formula & space group & system & theory & remark & result \\
\hline
Ba3Sr3La2Sc2O12 & P-3m1 & La vacancy & ML-r2SCAN+rVV10 with HSE06 band edges & further charges may be stable & trap level E$_{t}$ − E$_{v}$ (0/-) 0.9 eV \\
CdSe(10$\bar{1}$0) (P6$_{3}$mc) covered by Zr$_{3}$Al$_{3}$C$_{5}$(0001) (P6$_{3}$/mmc) & - & - & ML-r2SCAN+rVV10 with HSE06 band edges & this method failed a lab check & electron barrier height -0.1 eV \\
BiSbO4 & C2/c & Nb on Bi's site, in the growth that favours it most & ML-r2SCAN with HSE06 band edges & further charges may be stable & ΔH$_{f}$ (E$_{F}$ = E$_{VBM}$ + E$_{g}$/2) 1.6 eV \\
ordered NaSbSe$_{0.5}$S$_{1.5}$ & Pnma, #62 & - & ML-vdW-DF-cx & - & estimated bandgap energy 1.0 eV \\
amorphous Ge$_{11}$Sb$_{23}$S$_{66}$ & - & - & ML-HSE06 & a learned potential made the glass & estimated E$_{g}$ excluding tail states 2.6 eV \\
Sr-doped Pt at 450 K & - & - & ML-r2SCAN & - & grain-boundary segregation free energy ΔG$_{seg}$ -1.5 eV \\
GeOsO4 & I41/a & (110) surface & ML-r2SCAN & - & surface energy 1.2 J m⁻² \\
Rb$_{9}$Tl$_{3}$Sb$_{4}$Te$_{16}$ & Cmc2$_{1}$, #36 & - & ML-r2SCAN+rVV10 & - & formation energy from the elements -0.7 eV/atom \\
Hg0.125Mg0.875S/InAs0.25P0.75 on In0.25Ga0.75As(001) & - & - & ML-HSE06 with spin–orbit coupling & this method failed a lab check & ΔE$_{v}$ (Hg$_{0.125}$Mg$_{0.875}$S relative to InAs$_{0.25}$P$_{0.75}$) -1.7 eV \\
GeH$_{2}$ & Cmcm, #63 & (100)-oriented surface & ML-r2SCAN & - & OOH adsorption energy (r2SCAN) 4.5 eV \\
CePd2Ge2 & I4/mmm, no. 139 & - & ML-r2SCAN & - & formation energy from the elements -0.9 eV/atom \\
GeO$_{2}$ & Fm$\bar{3}$m, #225 & (111)-oriented surface, from the bulk band edges & ML-HSE06 & - & IP 9.6 eV \\